Bi2AsRh (R-3m, No. 166) | ML-r²SCAN+rVV10 | hydrostatic bulk modulus: 78 GPa